Within ML-HSE, antisite S on the As sublattice (SAs) in AgGa₂AsS₂ [No. 119] (remark: further charges may be stable) is found to have a donor level (+/0) above Ev of 1.27 eV.

Within ML-r2SCAN+rVV10, Rb₂LiAs [No. 63] is found to have a hole mass of 4.0 mₑ.

Mn₂Ru₂Ga [No. 71] was studied in ML-r²SCAN, where its bulk modulus K equals 163 GPa.

Within ML-r2SCAN+rVV10, melt-quenched amorphous Sb₂₃Te₇₇ (remark: a learned potential made the glass) is found to have a tensile modulus of 20.7 GPa.

Within ML-r²SCAN, Ag2CdSnS4 [I-42m] (remark: without LO-TO splitting) is found to have an ω_max(Γ) of 340 cm^-1.

Within ML-r2SCAN+rVV10, the (001) Ca₃In₈As₄P₄ surface [No. 111] is found to have a WF of 4.15 eV.

Cu₂MgSiS₄(010)/indium phosphate (011) was studied in ML-r2SCAN+rVV10 with HSE06 band edges, where its valence band offset (film relative to the substrate) equals 2.56 eV.

Within ML-r2SCAN with HSE06's shift, melt-quenched amorphous Ge₁₈Se₇₄Te₈ (remark: a learned potential made the glass; this method failed a lab check) is found to have a predicted optical gap E_opt from Tauc extrapolation of 1.50 eV.